Estimates for ideal, clean interfaces

monoclinic Sr₂B₂O₅(001) covered by NaCl-type NaI(110); ML-estimated r2SCAN+rVV10; work of separation 0.46 J/m2
cubic SrZrO₃(110) covered by cubic ScNiSb(100); ML-estimated r2SCAN+rVV10; work of separation 1.4 J/m2